Machine-learning estimates for materials that may not exist

With ML-DFT (PBEsol), we obtain for V5Mn4C2 [No. 139] a bulk modulus K of 262 GPa.

With ML-DFT (r2SCAN), we obtain for La17Mn3Zn4Ag12 [No. 164] an estimated band gap of 0.00 eV.

Calculations on HfZnGa4Cu6Pt18 [No. 216] with ML-DFT (r2SCAN) yield an estimated band gap of 0.00 eV.

Calculations on Zr3Co3Al2 [P4/mmm] with ML-DFT (r2SCAN) yield an estimated band gap of 0.00 eV.

With ML-r2SCAN+rVV10, we obtain for amorphous Zr47N34Hf12Y7 oxide (remark: a learned potential made the glass) a Young's modulus (Y) of 107 GPa.

With ML-r2SCAN+rVV10 with HSE06 band edges, we obtain for a LuMg(110) contact on BaO(100) (remark: this method failed a lab check) an electron injection barrier of -0.05 eV.

Calculations on PdAl [Pnma] with ML-r2SCAN, quasi-harmonic to first order yield a mean linear thermal expansion coefficient at room temperature from r2SCAN of 11.3 ×10⁻⁶ K⁻¹.

Calculations on a (11-23)-oriented surface of Li6Ca2PbO6 [No. 148] with ML-DFT (r2SCAN) yield a γ_surf of 0.66 J/m2.

With ML-DFT (r2SCAN), we obtain for non-crystalline Ti0.84Ta0.16Ox (remark: a learned potential made the glass) a dielectric constant κ (static) of 29.6.

Calculations on AuGa2/AlGaN2(10-10) with ML-DFT (r2SCAN) yield an interfacial energy of 1.37 J/m2.

With ML-DFT (r2SCAN), we obtain for Ta6MgRu2 [No. 12] a plasma frequency ωp of 3.59 eV.

With ML-r2SCAN and r2SCAN+rVV10, we obtain for K2TaVAs4O16 [No. 12] a high-frequency relative permittivity of 3.39.

With ML-r2SCAN+rVV10, we obtain for a (010)-oriented surface of Ag3P11 [No. 8] (from the bulk band edges) an IP of 5.02 eV.

Calculations on Sr5PbTe6 [No. 12] with ML-r2SCAN+rVV10 yield an estimated band gap of 2.48 eV.

Calculations on C4H5O4NSe [P-1] with ML-r2SCAN+rVV10 yield a conduction-band effective mass of 3.7 m_0.

With ML-r2SCAN+U, we obtain for Ba2PuV2O7 [No. 9] (remark: without LO-TO splitting) an ω_max(Γ) of 683 cm⁻¹.